ML estimates for materials that may not exist

When Ir4Ga3Zn4 (space group No. 38) is calculated with ML-r2SCAN meta-GGA, the Pugh ratio (K/G) is 2.53.
We ran ML-r2SCAN meta-GGA on CaSb10O10Se6 (space group No. 15) and found that its Pugh ratio (K/G) is 1.90.